Machine-learning estimates, not calculations

Fm-3m ScS(100)/Pm-3m NiAl(110)
functional: ML-r²SCAN+rVV10
interface separation energy: 1.5 J/m^2

I41/amd ThCl4(101) on Fd-3m Ge(111)
functional: ML-r²SCAN+rVV10
interface separation energy: 0.4 J/m^2

Pnma TiSi(110)/Pm-3n Mo3Ge(100)
functional: ML-r²SCAN+rVV10
interface separation energy: 4.4 J/m^2

Pm-3m RuAl(110) on P63/m Si3N4(11-20)
functional: ML-r²SCAN+rVV10
remark: this method failed a lab check: work of separation
interface separation energy: 3.2 J/m^2

P-6m2 ZrTe(10-10)/Pnma SrH2(001)
functional: ML-r²SCAN+rVV10
remark: this method failed a lab check: work of separation
interface separation energy: 0.4 J/m^2

P6_3/mmc Tb(0001)/Pnma Ir3Si4(100)
functional: ML-r²SCAN+rVV10
interface separation energy: 4.1 J/m^2

P6/mmm MgB2(10-11)/P-4m2 CdZnTe2(100) [zincblende (110)]
functional: ML-r²SCAN+rVV10
remark: this method failed a lab check: work of separation
interface separation energy: 0.9 J/m^2

I4/mmm PbF4(001)/Ia-3 Sc2O3(100)
functional: ML-r²SCAN+rVV10
interface separation energy: 1.6 J/m^2

P-6m2 NbN(10-12) on Pbcn W2C(101)
functional: ML-r²SCAN+rVV10
interface separation energy: 5 J/m^2

P6_3/mmc Mo2GaC(10-10)/P4/mbm Mo3B2(100)
functional: ML-r²SCAN+rVV10
interface separation energy: 3.3 J/m^2

Fd-3m LaRu2(111)/P-4m2 HgCdTe2(001) [zincblende (100)]
functional: ML-r²SCAN+rVV10
remark: this method failed a lab check: work of separation
interface separation energy: 2 J/m^2

C2/m CoGe(100)/I4/mmm In(110)
functional: ML-r²SCAN+rVV10
interface separation energy: 1.9 J/m^2

P6/mmm TaB2(0001)/I4/mcm Fe2B(001)
functional: ML-r²SCAN+rVV10
interface separation energy: 5.9 J/m^2

CuPd(110) in contact with Mo-terminated MoB2(0001) (rhombohedral MoB2 structure)
functional: ML-r²SCAN+rVV10
remark: this method has passed no lab check, and failed one on pairs that react
work of interfacial separation per unit area: 4.3 J/m^2

P6_422 TaSi2(0001)/C2/c Ta2O5(100)
functional: ML-r²SCAN+rVV10
remark: this method failed a lab check: work of separation
interface separation energy: 1.7 J/m^2

P4/mmm FePt(101)/P6_3/mmc Nb2GaC(0001)
functional: ML-r²SCAN+rVV10
interface separation energy: 5 J/m^2

R-3m Bi(0001)/F-43m CdSe(111)A
functional: ML-r²SCAN+rVV10
remark: this method failed a lab check: work of separation
interface separation energy: 0.4 J/m^2

Fm-3m Co2FeAl(111) on Im-3m Cr(100)
functional: ML-r²SCAN+rVV10
interface separation energy: 4.6 J/m^2

Pm-3m YZn(110)/Pm-3m LaPb3(100)
functional: ML-r²SCAN+rVV10
interface separation energy: 1.9 J/m^2

I4/mcm Ta2Si(112)/I4/mcm CoSn2(101)
functional: ML-r²SCAN+rVV10
interface separation energy: 2.8 J/m^2

Pm-3m MgAu(111)/F-43m ZnSe(110)
functional: ML-r²SCAN+rVV10
remark: this method failed a lab check: work of separation
interface separation energy: 0.8 J/m^2

Fm-3m TaC(100)/Pnnm RuSb2(110)
functional: ML-r²SCAN+rVV10
remark: this method failed a lab check: work of separation
interface separation energy: 1.1 J/m^2

Cmce Ga(100)/I4_1/amd Mo2N(100)
functional: ML-r²SCAN+rVV10
interface separation energy: 2.6 J/m^2

I4/mcm V5Si3(100)/I4/mmm Sr4P2O(001)
functional: ML-r²SCAN+rVV10
remark: this method failed a lab check: work of separation
interface separation energy: 2 J/m^2